Surrogate-model predictions

compound; functional; remark; work of separation [J m-2]
I4/mcm CoSn2(101) on I4/m Ti4O5(101); estimated r2SCAN+rVV10; -; 2.58
Sc (0001)/anti-anatase-structured Mo2N (100); estimated r2SCAN+rVV10; this method has passed no lab check, and failed one on pairs that react; 3.89
Fm-3m SnTe(110) on I4/mmm La2O2Te(103); estimated r2SCAN+rVV10; -; 0.59
tetragonal NbGa3 (112) on top of rhombohedral LaAlO3 (11-20); estimated r2SCAN+rVV10; this method failed a lab check: work of separation; 1.21
cubic VTc (100) on top of hexagonal Lu (10-10); estimated r2SCAN+rVV10; -; 4.47
tetragonal MgGeAs2 (001) on top of cubic CaS (100); estimated r2SCAN+rVV10; -; 0.73
rhombohedral Ti5Al2C3 (0001) on top of cubic NaCl (100); estimated r2SCAN+rVV10; this method failed a lab check: work of separation; 0.59
cubic NdSb (100) on top of orthorhombic LaBO3 (101); estimated r2SCAN+rVV10; this method failed a lab check: work of separation; 0.66
cubic CoSi2 (110) on top of orthorhombic Cu2SnTe3 (121); estimated r2SCAN+rVV10; -; 1.43
Sr (001)/B-type pentoxide-structured Ta2O5 (110); estimated r2SCAN+rVV10; this method failed a lab check: a work of adhesion's change between two substrates; 1.84
cubic DyH2 (111) on top of rhombohedral BaSnF6 (11-20); estimated r2SCAN+rVV10; this method failed a lab check: work of separation; 1.86
P6/mmm YB2(10-11) on P6/mmm ScB2(10-11); estimated r2SCAN+rVV10; -; 2.45
cubic Cr (100) on top of cubic KMgF3 (100); estimated r2SCAN+rVV10; this method failed a lab check: work of separation; 0.51
hexagonal Ti2GaC (0001) on top of tetragonal Cu2HgSiTe4 (103); estimated r2SCAN+rVV10; this method failed a lab check: work of separation; 3.08
cubic Pt (110) on top of cubic Ag2O (110); estimated r2SCAN+rVV10; this method failed a lab check: work of separation; 2.67
Pm-3m CoAl(110) on P-6m2 GaSe(0001); estimated r2SCAN+rVV10; this method failed a lab check: work of separation; 0.53
orthorhombic Ba2PdF6 (100) on top of cubic PbTiO3 (100); estimated r2SCAN+rVV10; -; 1.46
Fm-3m Cu(111) on I41/amd Sn(110); estimated r2SCAN+rVV10; -; 2.12
cubic CsPbF3 (110) on top of cubic AgBr (100); estimated r2SCAN+rVV10; -; 0.37
cubic Cs2PtCl6 (100) on top of rhombohedral ScAlCO (01-12); estimated r2SCAN+rVV10; -; 0.27
I4/mmm ZrAl3(101) on P-3m1 Ta2C(0001); estimated r2SCAN+rVV10; -; 3.97
CuZn(110) on W-ended W2B(001) (CuAl2 structure); estimated r2SCAN+rVV10; this method has passed no lab check, and failed one on pairs that react; 3.99
AgMg (110)/spinel-structured MgAl2O4 (001); estimated r2SCAN+rVV10; this method failed a lab check: a work of adhesion's change between two substrates; 0.53
orthorhombic PtGe2 (010) on top of cubic TaC (100); estimated r2SCAN+rVV10; -; 1.43